Output of a DFT surrogate for possibly hypothetical materials (not first-principles results).

With ML-r2SCAN meta-GGA, we obtain for Nd3Se2SF3 (P4/nmm) an electron polaron effective mass of 0.5 mₑ.